Estimates for ideal, clean interfaces

* film of Pd(111) on zircon-structured YPO4(100): ML-r2SCAN+rVV10 (remark: this method failed a lab check: a work of adhesion's change between two substrates) work of separation 0.84 J/m²
* hexagonal MoC(10-10) on orthorhombic YCuS2(001): ML-r2SCAN+rVV10 (remark: this method failed a lab check: work of separation) work of separation 0.92 J/m²